{"compound": "KCa4(BO3)3", "space_group": "No. 40", "method": "ML-HSE", "estimated band gap Eg [eV]": 6.5}
{"compound": "FrNd2AgS4", "space_group": "No. 63", "method": "an ML model of an optimally tuned hybrid", "remark": "4f levels left out", "estimated band gap Eg [eV]": 2.6}